Machine-learning estimates, not calculations

Within ML-predicted hybrid DFT (HSE06), W on Hf's site next to interstitial Na in monoclinic HfO2 (P21/c) is found to have a binding energy (positive if they attract) (W_Hf(+2) + Na_i(+1) → W_Hf–Na_i(+3)) of -0.21 eV.
The Mn$_\text{i}$-Nb$_\text{Al}$ associate in α-Al$_{2}$O$_{3}$ was studied in estimated hybrid DFT (HSE06), where its binding energy (positive if they attract) (Nb_Al(-1) + Mn_i(-1) → Nb_Al–Mn_i(-2)) equals 1.31 eV.
Within ML-predicted hybrid DFT (HSE06), Pd on Si's site next to interstitial Ni in diamond cubic Si (Fd-3m) is found to have a binding energy (positive if they attract) (Pd_Si(+1) + Ni_i(0) → Pd_Si–Ni_i(+1)) of 0.41 eV.
The Mg$_\text{Si}$-B$_\text{C}$ associate in 4H-SiC was studied in ML-predicted hybrid DFT (HSE06), where its binding energy (positive if they attract) (B_C(0) + Mg_Si(0) → B_C–Mg_Si(0)) equals 1.4 eV.